ML-r²SCAN+rVV10 gives amorphous As70W23Zn7 oxide (remark: a learned potential made the glass) an energy of formation from the elements of -1.71 eV/atom.
ML-r²SCAN+rVV10 gives S22As9Se69 glass (remark: a learned potential made the glass) an energy of formation from the elements of 0.07 eV/atom.
ML-r²SCAN predicts that Ni46Co19P19Ta16 glass (remark: a learned potential made the glass) has an energy of formation from the elements of -0.31 eV/atom.
ML-r²SCAN+rVV10 predicts that 86.4HfO2-12.5Al2O3-1.1B2O3 glass (mol%) (remark: a learned potential made the glass) has an energy of formation from the elements of -3.61 eV/atom.
ML-r²SCAN+rVV10 gives 81.7ZrO2–18.3Al2O3 glass (mol%) (remark: a learned potential made the glass) an energy of formation from the elements of -3.54 eV/atom.
ML-r²SCAN+rVV10 gives 57La2O3–43Ta2O5 glass (mol%) (remark: a learned potential made the glass) an energy of formation from the elements of -3.51 eV/atom.
ML-r²SCAN predicts that Fe32Co42B26 glass (remark: a learned potential made the glass) has an energy of formation from the elements of -0.01 eV/atom.
ML-r²SCAN+rVV10 gives 62.9SiO2–17.6B2O3–8.2Al2O3–11.3TiO2 glass (mol%) (remark: a learned potential made the glass) an energy of formation from the elements of -2.89 eV/atom.